Estimates only: a machine-learned model predicted what each named method would give, and no value below is a calculation or measurement. Some random noise has been added.

For a system consisting of a defect pair of F in an interstitial position and Sc in an interstitial position in 2H-S2W, the estimated hybrid DFT (HSE06) binding energy (positive if they attract) (between neutral defects) is 2.50 eV.
The predicted pair binding energy (neutral pair from neutral constituents, isolated defects minus complex) for a Co atom occupying a Si lattice site adjacent to an Ag atom occupying a Ge lattice site in zinc blende SiGe (F-43m, an ordered alloy), using estimated hybrid DFT (HSE06), is 0.3 eV.
We consider thallium (0001) on TaN-ended tantalum nitride (11-21) (ε-TaN structure) with 8.6e14 atoms/cm² of nitrogen trapped beneath the film (remark: this method has passed no lab check, and failed one on pairs that react), for which the estimated r2SCAN+rVV10 work of adhesion (energy per area to part the interface into relaxed surfaces, leaving the impurity where the energy is lower) is 0.59 J/m^2.
In this work, the binding energy (energy released on pairing) for neutral defects for Re on Si's site next to interstitial O in diamond cubic Si (Fd-3m) at the estimated hybrid DFT (HSE06) level is about 0.3 eV.
Q: What is the estimated DFT (r2SCAN) relaxed work of separation (impurity left on the energetically preferred surface) for C-ended tungsten carbide (0001) (tungsten carbide structure) covered first with an amount of silicon equivalent to 0.55 ML and then with gold (001) (remark: not checked against measurements)? A: 1.8 J/m^2.
If you need the Eb for neutral pair from neutral constituents (positive if bound) for the H interstitial next to the Zn interstitial (H(i)–Zn(i)) in h-BN (P63/mmc), estimated hybrid DFT (HSE06) gives 2.8 eV.
Evaluating the vacancy-dopant cluster binding energy (amount by which the neutral cluster lies below all its isolated neutral parts) for a vacancy decorated with one Sb and two Zn on adjacent substitutional sites in diamond cubic Si (Fd-3m) with estimated hybrid DFT (HSE06) gives about 5.46 eV.
As for tin on the Si sublattice at the interface of silicon (111) with an overlayer of TaCr2 (remark: an idealized interface), the energy of segregation (dopant at the optimal interface site minus dopant in the semiconductor) with estimated DFT (r2SCAN) comes out at 0.02 eV.
